ML estimates (not first-principles results)

With an ML model of a dielectric-dependent hybrid+SOC, we obtain for the β-(AlₓIn₁₋ₓ)₂O₃ (x = 0.75)/β-AlₓIn₁₋ₓGaO₃ (x = 0.5) interface grown on β-Al₀.₅Ga₁.₅O₃(001) (remark: this method failed a lab check) a conduction-band offset (β-Al₀.₅In₀.₅GaO₃ minus β-Al₁.₅In₀.₅O₃) of -0.85 eV.
Calculations on the Mo₂C(111) (ζ-Fe2N structure)–CoAl(110) interface with ML-r2SCAN+rVV10 (remark: this method failed a lab check) yield an interfacial cleavage energy of 3.30 J/m².
Calculations on amorphous B52Ni48 oxynitride with 24% N with ML-r2SCAN with HSE06's shift (remark: a learned potential made the glass; this method failed a lab check) yield an estimated optical band gap (Tauc) of 4.08 eV.
Calculations on the (001) surface of Cu3SnO5 (P21) with ML-r2SCAN yield a surface formation energy of 1.02 J/m².
Calculations on (Ba,Gd)O_x-inserted amorphous SiO₂/HfO₂ (inserted cations: 50% Ba, 50% Gd) with ML-r2SCAN (remark: a learned potential made the glass; this method failed a lab check; the HfO2 is largely crystalline) yield a threshold voltage shift of -0.970 V.
Calculations on PbMoO₄ (C2/m) with ML-r2SCAN+U+rVV10 yield a mean hole effective mass m_h* of 2.09 m_0.
With ML-HSE06+SOC, we obtain for the Hg₀.₀₆₂₅Zn₀.₉₃₇₅S₀.₁₈₇₅Se₀.₈₁₂₅/In₀.₇₅Al₀.₂₅As₀.₅P₀.₅ interface grown on InP(001) (remark: this method failed a lab check) a conduction-band offset (In₀.₇₅Al₀.₂₅As₀.₅P₀.₅ minus Hg₀.₀₆₂₅Zn₀.₉₃₇₅S₀.₁₈₇₅Se₀.₈₁₂₅) of -0.05 eV.
With ML-r2SCAN+rVV10, we obtain for AlWOx glass (Al:W = 80:20) (remark: a learned potential made the glass) a Young's modulus E of 115 GPa.
Calculations on Li_Mg in chalcopyrite MgGeP₂ with ML-DD-RSH-CAM (remark: further charges may be stable) yield a (0/−) defect level above the top of the valence band of 0.14 eV.
With ML-HSE06+SOC, we obtain for MgS/In0.375Ga0.625As0.9375Sb0.0625 on ZnSe(001) (remark: this method failed a lab check) a valence-band offset (MgS minus In₀.₃₇₅Ga₀.₆₂₅As₀.₉₃₇₅Sb₀.₀₆₂₅) of -2.49 eV.
Calculations on a stack of two CoI₂ monolayers with ML-r2SCAN+rVV10 (remark: this method failed a lab check) yield a reversible work of separation per unit interface area of 0.217 J/m².
With ML-r2SCAN+U, we obtain for Na₂AlFeSn₂O₈ (Pnma) an effective mass of electrons of 1.51 m_0.
Calculations on 1L-GaS supported on Ag(111) with ML-r2SCAN+rVV10 yield a work of separation without relaxation of 0.44 J/m².
Calculations on K₂Na₂HfGe₃O₁₀ (Pna2₁) with ML-r2SCAN yield an effective mass of electrons of 0.47 m_0.
Calculations on La₀.₄₄Zr₀.₂₂Ge₀.₁₉Y₀.₁₅Ox glass with ML-r2SCAN+rVV10 (remark: a learned potential made the glass) yield a per-atom formation energy of -3.40 eV/atom.
Calculations on P63/mmc Zr(10-10) on R3c LiNbO3(11-20) with ML-r2SCAN+rVV10 with HSE06 band edges (remark: this method failed a lab check) yield a Φ_Bn of 0.53 eV.